Estimates, from a fitted model

For each compound: ML-estimated effective electron mass [m₀]; ML-estimated dielectric constant
Zn₀.₉Cd₀.₁Se = 0.139 9
K₁.₄TeAg₀.₆ = 0.339 7.4
Zn₃.₂₆Cd₀.₇₄Se₄ = 0.133 9
SrNd₂MgTeSe₄ = 0.483 17
MgSnAs₂ = 0.081 12
Pb₄SBr₆ = 0.413 39
Cd₀.₉₂Zn₀.₂₃In₁.₇Sn₀.₁₅O₄ = 0.215 12
Ba6Ga3N7 = 0.453 24
Pb₀.₈₉Sn₀.₁₁Se = 0.0475 290
Eu₀.₀₂TePb₀.₉₈ = 0.057 360
Al2Ba2S5 (P41212) = 0.84 11
Cd₀.₉₂Sr₀.₂₃In₁.₇Sn₀.₁₅O₄ = 0.231 15
RbGa₅BiAgS₁₀ = 1.02 14
KCdSb = 0.093 15
cubic In₀.₀₂C₀.₉₈ (Fd3̄m) = 0.93 6.1
BaGeS3 = 0.95 10
In₉Te₆As₅ = 0.075 15
ZnZr0.9Ge0.1O3 = 0.67 25
CoSb₂.₉₉Te₀.₀₁ = 0.52 32
HfRb₄S₄ = 0.52 6.8
MgEuAsI₄O₁₁ = 5.5 10
Sr3Er3LuO9 = 0.60 19
Ti2InGaCo2O9 = 3.09 18